These calculated values have been blurred a little, so none is exact.

The approximate HSE data give the binding energy (positive if they attract) (between neutral defects) for a substitutional In impurity paired with a substitutional Sn impurity in diamond cubic silicon as about -0.04 eV.
The value we adopt for the approximate HSE binding energy (positive if they attract) (between neutral defects) of a Cl substitutional on O paired with a Mg substitutional on Al in α-aluminum oxide is 8.03 eV.
The table lists the approximate HSE binding energy (positive if they attract) (between neutral defects) for a F substitutional on O paired with a F substitutional on O in tetragonal STO (remark: sensitive to the host's soft mode; the perfect host can distort, which the reference lacks) as 0.2 eV.
For a system consisting of a substitutional Si impurity paired with a substitutional Si impurity in germanium-I, the approximate HSE binding energy (positive if they attract) (between neutral defects) is -0.31 eV.
Using approximate HSE, we find that the binding energy (positive if they attract) (between neutral defects) for a Mg substitutional on Zr paired with a Nb substitutional on Zr in monoclinic zirconium dioxide is about 2.62 eV.
The approximate HSE data give the binding energy (positive if they attract) (between neutral defects) for an Ag substitutional on Cd paired with a Te vacancy in sphalerite-type cadmium telluride as about 1.69 eV.
Here the binding energy (positive if they attract) (between neutral defects) for C on O's site next to interstitial H in bixbyite In2O3 (Ia-3) is given by approximate HSE as 1.0 eV.
For the binding energy (positive if they attract) (between neutral defects) for Sc on Mg's site next to a vacancy of Mg in MgO (Fm-3m), the approximate HSE value is 6.3 eV.
Method: approximate HSE; property: binding energy (positive if they attract) (between neutral defects); structure: a B substitutional on Ga paired with a Fe substitutional on Ga in wurtzite gallium(III) nitride (#186); value: 0.11 eV.
In the approximate HSE description of an Y substitutional on Ca paired with the F self-interstitial in calcium fluoride (#225), the binding energy (positive if they attract) (between neutral defects) is about 7.83 eV.
Next is a Si vacancy paired with interstitial O in 4H-silicon carbide (#186) (remark: v_Si–O_i(0) can rearrange into a lower defect; v_Si–O_i can rearrange into a lower defect; v_Si can rearrange into a lower defect), where approximate HSE puts the binding energy (positive if they attract) (between neutral defects) at about 3.66 eV.
Method: approximate HSE; property: binding energy (positive if they attract) (between neutral defects); structure: Ge on Si's site next to N on O's site in alpha-quartz SiO2 (P3221); value: about 0.34 eV.
The table lists the approximate HSE binding energy (positive if they attract) (between neutral defects) for a Si substitutional on Ga paired with a Si substitutional on Ga in monoclinic gallium(III) oxide as 0.14 eV.
